Surrogate-model predictions for real and hypothetical materials:

compound & space group & system & functional & remark & result \\
\hline
Y9Ga8Ni19Pt6 & Immm & - & ML-DFT-r2SCAN & - & predicted band gap 0.00 eV \\
AgS₂O₇ & P1̄, triclinic & temperature: 300 & ML-DFT-r2SCAN & - & isotopically pure average lattice thermal conductivity at room temperature (r2SCAN, BTE) 1.16 W m-1 K-1 \\
Mo(110) (Im3̄m)/Rb₂PbCl₆(111) (Fm3̄m) interface & - & - & ML-r2SCAN+rVV10 & this method failed a lab check & work of separation 2.32 J/m² \\
Fd-3m NdMg2(100) on R-3m LaCuO2(01-12) & - & - & ML-r2SCAN+rVV10 with HSE06 band edges & this method failed a lab check; 4f levels left out & electron Schottky barrier 0.77 eV \\
LiB₆C & Amm2, orthorhombic & neutral B monovacancy, μ_B at the B-rich limit & ML-DFT-r2SCAN & - & defect formation enthalpy ΔH_f 4.08 eV \\
magnesium in ruthenium at 900 K & - & - & ML-DFT-r2SCAN & - & ΔG_seg (bulk → GB) -0.56 eV \\
ThZnF₆ & C2/m, monoclinic & - & ML-r2SCAN+U+rVV10 & - & m_h 1.96 m₀ \\
largely disordered RuZr on amorphous HfO2 & - & - & ML-DFT-r2SCAN & a learned potential made the glass & work of separation W_sep without relaxation 3.89 J/m² \\
amorphous SnO₂-In₂O₃-HfO₂-ZnO (molar ratio 45.2:19:27.4:8.3) & - & - & ML-r2SCAN+rVV10 & a learned potential made the glass & formation energy relative to the pure elements -2.24 eV per atom \\
Mn₃CaSi₂O₈ & Pmn2₁, orthorhombic & - & ML-r2SCAN+U and HSE06 & - & static dielectric constant 11.4 \\
amorphous Lu₀.₅₁W₀.₄₉O₁.₆₈N₀.₃₇ & - & - & ML-DFT-r2SCAN & a learned potential made the glass & dielectric constant κ (static) 14.7 \\
BeV2O4F4 & Pcca & at 300 K & ML-DFT-r2SCAN & - & lattice thermal conductivity κ_pure of isotopically pure material 3.19 W m-1 K-1 \\
Ru₂Si(010) (Pnma)/HfZrO₄(001) (P2₁) [ferroelectric hafnia (100)] interface & - & - & ML-r2SCAN+rVV10 with HSE06 band edges & this method failed a lab check & electron Schottky barrier 1.68 eV \\
Be4Al2Ge3SiP10 & P21 & (100) surface & ML-DFT-r2SCAN & - & E_vac − E_VBM 5.58 eV \\
AgYSrO₃ & P2₁/m, monoclinic & - & ML-DFT-r2SCAN & - & average electron effective mass 0.79 m₀ \\
Sn₂GaMn₄CO₁₅ & Pmmn, orthorhombic & Cl dopant on an O site & ML-r2SCAN with HSE06 band edges & further charges may be stable & (-1/0) CTL above the VBM 2.19 eV \\
Co₂La₄Ca & P1̄, triclinic & - & ML-DFT-r2SCAN & - & ΔE_f 0.04 eV per atom \\
amorphous Si68Ca32 oxynitride with 12% N & - & - & ML-DFT-r2SCAN & a learned potential made the glass & dielectric constant κ (static) 7.6 \\
LaAgMgP2 & P3m1 & (11-20) surface & ML-RPBE & - & nitrogen adsorption energy calculated with the RPBE functional 0.77 eV \\
crystalline TaAlC₂ on Al₂O₃, with 7 O/nm² at the interface & - & - & ML-DFT-r2SCAN & a learned potential made the glass & work of separation W_sep without relaxation 1.91 J/m² \\
PbTi on ZrO₂, with 4.5 O/nm² at the interface & - & - & ML-DFT-r2SCAN & a learned potential made the glass; this method failed a lab check & EWF 3.84 eV \\
MnOsGeO6 & P-31c & - & ML-r2SCAN+U & - & ΔE_f -1.58 eV per atom \\
Co9Ir10Rh5 & Pmm2 & - & ML-DFT-r2SCAN & - & predicted band gap 0.00 eV \\
CsScCO₃F & P6̄c2, hexagonal & - & ML-r2SCAN+U & - & average electron effective mass 2.33 m₀ \\
TiCa₂Se₄ & Fd3̄m, cubic & - & ML-DFT-r2SCAN & - & average electron effective mass 1.47 m₀ \\
Li₂Ti₂P₆O₁₈·14H₂O & P1, triclinic & - & ML-r2SCAN+U & - & compression modulus 33.4 GPa \\
amorphous Se₅₂As₂₃Ge₁₃Ga₁₂ & - & - & ML-r2SCAN+rVV10 & a learned potential made the glass & Young's modulus (Y) 23.9 GPa \\
IrCo₂Cu₃O₆ & Fdd2, orthorhombic & 300 K & ML-DFT-r2SCAN & - & lattice thermal conductivity κ_pure of isotopically pure material 14.7 W m-1 K-1 \\
VAl₃₈N₃₉ & Cm, monoclinic & - & ML-DFT-r2SCAN & - & m_h 16.8 m₀ \\
amorphous Sc₂O₃-La₂O₃-SiO₂ (molar ratio 43.2:36.9:19.8) & - & - & ML-DFT-r2SCAN & a learned potential made the glass & energy of formation (E_form) -3.47 eV per atom \\
ordered Cs₀.₅K₀.₅I & P4/mmm, tetragonal & - & ML-r2SCAN+rVV10 & - & m_h 1.69 m₀ \\
RuFe₂B₂ & Cmmm, orthorhombic & - & ML-DFT-r2SCAN & - & compression modulus 250 GPa \\